A neutral missing Na atom in Na8Bi2Se (sodium bismuth selenide) (Immm, No. 71) (Na-rich chemical potentials) was studied in ML-r2SCAN, where its formation energy equals 0.86 eV.

Within ML-r2SCAN, a neutral missing O atom in AuBiV2O8 (gold bismuth vanadium oxide) (C2/m, No. 12) (O-rich chemical potentials) is found to have a formation energy of 1.82 eV.

A neutral missing C atom in C4H2N3S2 (P-1, No. 2) (C-rich chemical potentials) was studied in ML-r2SCAN, where its formation energy equals 0.21 eV.

Within ML-r2SCAN+rVV10, a neutral Be vacancy in BeZnGe2As4 (I-4) (Be-rich) is found to have a formation energy of 2.34 eV.

A neutral Te vacancy in Ba11As4Te5 (Cc) (Te-rich) was studied in ML-r2SCAN+rVV10, where its formation energy equals 4.51 eV.

Within ML-r2SCAN, a neutral missing O atom in Ca4V6O19 (calcium vanadium oxide) (I23, No. 197) (O-rich chemical potentials) is found to have a formation energy of 1.75 eV.

Within ML-r2SCAN, a neutral missing In atom in ZnInGaO4 (zinc indium gallium oxide) (R3m, No. 160) (In-rich chemical potentials) is found to have a formation energy of 9.34 eV.

A neutral missing O atom in H2SiCO (P-62m, No. 189) (O-rich chemical potentials) was studied in ML-r2SCAN, where its formation energy equals 5.08 eV.

A neutral missing Ir atom in Ti-Ir-Ru-Rh compound Ti5Ir7Ru9Rh (C2/m, No. 12) (Ir-rich chemical potentials) was studied in ML-r2SCAN, where its formation energy equals 2.43 eV.

Within ML-r2SCAN, a neutral N vacancy in ZrCrCuN (P63mc) (N-rich) is found to have a formation energy of 3.77 eV.

Within ML-r2SCAN, a neutral missing Y atom in Y-Hf-Rh compound Y3HfRh4 (P4/mmm, No. 123) (Y-rich chemical potentials) is found to have a formation energy of 2.78 eV.

Within ML-r2SCAN, a neutral missing O atom in Sr4O4Se3 (Amm2, No. 38) (O-rich chemical potentials) is found to have a formation energy of 2.60 eV.